AcInTeO6 in P-31c was studied in ML-r²SCAN, where its formation energy per atom including spin-orbit coupling equals -2.16 eV/atom.